# ML estimates for real and hypothetical materials

Q: What does ML-r2SCAN+rVV10 with HSE06 band edges give for cubic Sm₂O₃ (110) contacted by TaN (101̄0) (P6̄m2) (remark: this method failed a lab check; 4f levels left out)?
A: The Ec − EF at the interface is 1.81 eV.